| Formula | Space group | Theory | Direction-averaged phonon thermal conductivity of the isotopically pure crystal at 300 K from the Boltzmann transport equation with r2SCAN [W/(m·K)] |
|---|---|---|---|
| Sr3MgSi2AsP5 | P21/c | ML-r2SCAN+rVV10 | 2.4 |